Calculated results with some random noise added

monoclinic ZrO2, nearest-neighbour configuration of Ca occupying one Zr site and Sr occupying one Zr site by approximate HSE06 (remark: the host may rearrange around Ca_Zr–Sr_Zr(0); the host may rearrange around Ca_Zr(0); the host may rearrange around Sr_Zr(0)) → energy lowering upon pairing, Ca_Zr(0) + Sr_Zr(0) → Ca_Zr–Sr_Zr(0) 1.04 eV
wurtzite GaN in P63mc, vacancy on the N sublattice in the first coordination shell of a single As atom replacing N by approximate HSE06 → reaction energy gain for As_N(0) + v_N(+3) → As_N–v_N(+3) 0.19 eV
monoclinic HfO2, C_O-Ti_Hf pair by approximate HSE06 (remark: some electrons of C_O–Ti_Hf(-3) may be the host's own) → binding energy (positive if they attract) (Fermi level at the conduction band's bottom) -1.25 eV
HfZrO4 in Pc, complex of fluorine at an oxygen site and fluorine on the oxygen site, an ordered alloy by approximate HSE06 → defect-pair binding energy for F_O(+1) + F_O(+1) → F_O–F_O(+2) -0.23 eV
crystalline InGaZnO4, with Ga and Zn ordered in rows, first-neighbour pair formed by Zn substituting for Ga and a vacant Ga site by approximate HSE06 (remark: the host may rearrange around Zn_Ga–v_Ga(+2); Zn_Ga–v_Ga(+2) has rearranged away from the named sites; the host may rearrange around v_Ga(0); v_Ga can rearrange into a lower defect) → binding energy (positive if they attract) (Zn_Ga(+1) + v_Ga(0) + h⁺ → Zn_Ga–v_Ga(+2)) 1.59 eV
wurtzite AlN in P63mc, B on Al's site next to Mg on Al's site by approximate HSE06 → binding energy (positive if they attract) (B_Al(0) + Mg_Al(0) → B_Al–Mg_Al(0)) 0.76 eV
alpha-Al2O3 in R-3c, C_Al substitutional defect next to Cl at a site normally held by O by approximate HSE06 (remark: C_Al–Cl_O can rearrange into a lower defect) → complex binding energy, C_Al(0) + Cl_O(+1) → C_Al–Cl_O(+1) 1.41 eV
3C-SiC, V_Si defect and P at a site normally held by Si on neighbouring sites by approximate HSE06 (remark: P_Si–v_Si can rearrange into a lower defect; v_Si can rearrange into a lower defect) → reaction energy gain for P_Si(+1) + v_Si(-1) → P_Si–v_Si(0) 0.9 eV